Neural-network predictions for real and hypothetical materials.

Formula & Space group & System & Theory & Remark & Result \\
\hline
a-Se0.63Sb0.25As0.12 & - & - & ML-r2SCAN+D3 & a learned potential made the glass & formation energy -0.11 eV/atom \\
orthorhombic C8H5KO4 & Fmm2 & - & ML-r2SCAN+rVV10 & without LO-TO splitting & ω_max(Γ) 3199 cm^-1 \\
trigonal Mg2ZnO3 & P-3m1 & - & ML-r²SCAN & - & static relative permittivity 13.1 \\
crystalline Tl3MoN4 gate on a-ZrO2, with 2 interfacial O atoms per nm² & - & - & ML-r²SCAN & a learned potential made the glass & unrelaxed work of separation 2.21 J/m^2 \\
BeHf gate on a-SiO2 & - & - & ML-r²SCAN & a learned potential made the glass & unrelaxed work of separation 3.09 J/m^2 \\
orthorhombic Rh2GaAs & Pmn21 & gallium diffusion via vacancies, path: the easiest & ML-r2SCAN on a learned potential's paths & - & activation energy for migration 1.24 eV \\
triclinic Ga5Ni2SbPtO14 & P-1 & - & ML-r2SCAN+U and HSE06 & - & high-frequency dielectric constant 4.09 \\
orthorhombic FeNi3B2 & Fmm2 & (110) surface plane & ML-r²SCAN & - & adsorption energy E_ads of O at the r2SCAN level -0.75 eV \\
tetragonal HoMnPS & P4/nmm & neutral V_S defect, S-rich & ML-r²SCAN & - & defect formation enthalpy ΔHf 4.44 eV \\
Ca5Sm2Ga & C2/m & (10-1) surface & ML-GGA-PBEsol & - & E_vac − EF 2.82 eV \\
a-Se0.67As0.24Ge0.09 & - & - & ML-r2SCAN+D3 & a learned potential made the glass & estimated electronic band gap ignoring tail states 1.75 eV \\
Cr(110)–Pd-terminated delafossite-structured PdCoO2(0001) interface & - & - & ML-r2SCAN+rVV10 & this method failed a lab check & interfacial cleavage energy 5.32 J/m^2 \\
tetragonal Ba4NbCu2F16 & I4/mmm & - & ML-r²SCAN & - & modulus of elasticity in shear 21.7 GPa \\
orthorhombic Ba4AgIrAu4 & Fmmm & - & ML-r²SCAN & - & bulk modulus K 44.2 GPa \\
amorphous phosphorus lanthanum oxynitride (P0.89La0.11O2.181N0.139) & - & - & ML-r2SCAN+rVV10 & a learned potential made the glass & Young's modulus (Y) 57 GPa \\
tetragonal ordered Sr0.5Ca0.5GaN & P4mm & - & ML-r²SCAN & - & intraband plasma frequency 3.80 eV \\
tetragonal Cs5S3 & I4/m & - & ML-HSEsol & - & high-frequency dielectric constant 3.48 \\
triclinic C14H14N2O & P-1 & diffusion of interstitial nitrogen, ion charge: 2, path: the easiest & ML-r2SCAN on a learned potential's paths & - & activation energy for migration 0.74 eV \\
orthorhombic MgFeWO4 & Imma & - & ML-r2SCAN+U & - & heat of formation -2.14 eV/atom \\
monoclinic Zr2Ni6Zn & C2/m & - & ML-r²SCAN & - & heat of formation -0.37 eV/atom \\
monoclinic NaSb5S6 & P21/m & (10-1) surface plane & ML-r2SCAN+rVV10 & - & ionization energy 5.01 eV \\
SnO2Se2Cl8 & C2/c & at 300 K & ML-r²SCAN & - & isotopically pure κph 0.48 W/m-K \\
monoclinic S8PtOs2 & C2/m & - & ML-r²SCAN & - & heat of formation -0.27 eV/atom \\
Li7VO6 & P63/m & - & ML-r²SCAN & - & isotope-pure κph at T = 300 K, averaged over directions (BTE, r2SCAN) 4.7 W/m-K \\